Surrogate-model predictions

{"compound": "Li(110) on Na2O(111) (antifluorite structure)", "method": "ML-r2SCAN+rVV10", "remark": "this method failed a lab check: a work of adhesion's change between two substrates", "work of separation [J/m^2]": 0.62}
{"compound": "rhombohedral Ti2O3 (11-20) deposited on half-Heusler ZrCoBi (110)", "method": "ML-r2SCAN+rVV10", "remark": "this method failed a lab check: work of separation", "work of separation [J/m^2]": 1.63}
{"compound": "Pm-3n V3Si(100) on C2/m TiO(20-1)", "method": "ML-r2SCAN+rVV10", "work of separation [J/m^2]": 2.79}
{"compound": "tetragonal WB (001) deposited on cubic antiperovskite Ca3PN (100)", "method": "ML-r2SCAN+rVV10", "remark": "this method failed a lab check: work of separation", "work of separation [J/m^2]": 1.88}
{"compound": "hexagonal Zr5Si3 (10-10) deposited on cubic TiIr3 (110)", "method": "ML-r2SCAN+rVV10", "work of separation [J/m^2]": 5.76}
{"compound": "M-LiTa3O8 (010) deposited on hexagonal GaN (10-10)", "method": "ML-r2SCAN+rVV10", "work of separation [J/m^2]": 2.07}
{"compound": "C2/m Nb6C5(110) on F-43m BP(110)", "method": "ML-r2SCAN+rVV10", "remark": "this method failed a lab check: work of separation", "work of separation [J/m^2]": 2.91}
{"compound": "orthorhombic CaAg (111) deposited on orthorhombic V6Si5 (010)", "method": "ML-r2SCAN+rVV10", "work of separation [J/m^2]": 2.11}